Estimates, from a fitted model

For each compound: ML-estimated elastic modulus [GPa]; ML-estimated linear thermal expansion coefficient [ppm/K]
Er4.12CoMg0.88: 70 13.3
Nb0.8Mo0.2C0.94: 470 7.3
Ti3Al1.1Ce0.27C1.53: 250 8.5
LuBa3Sb3 (space group P63/mmc): 51 14.1
Ta0.14Nb0.86N: 470 6.1
Li13NiPtPb4: 48 28.3
Ho4Nb3O18Tb2Y: 190 8.7
Ti3Si0.55Ge0.45C2: 320 9.3
Hf2SnSi (space group P63/mmc): 170 9.1
K2CeTi6S15: 56 17.8
P0.4N0.6C0.97: 200 9.4
TiNb6Hg4H4S9: 90 11.8
Fe0.06Nb0.94Bi0.87: 120 10.7
Ni16Ge7B6: 170 12.7
Tb2Tm3Cu9P7: 150 12.9
O3Si0.12Ge0.88C2: 24 16.1
Ti0.87Hf0.13N: 450 9.1
MnV2C: 280 9.2
LaIn0.16Ni4.84: 160 11.9
TiVCr: 150 8.4
Ce3Ni: 34 13.4
Nb0.74Zr0.26Si2: 320 9.0
MnGdCoC3: 220 8.3
ZrV2Ge2O9: 220 6.7
NbIn2: 140 11.9
BaWO3: 230 8.6
Mg0.91In0.09: 52 24.2
ScAgSe2: 63 14.3
Ti2.67Ni2Ge0.33: 190 11.1
Pr2SiO5: 140 8.0
BaLuAsBr2O10: 62 21.9
Sn3ClF5 (space group P21/c): 21 25.8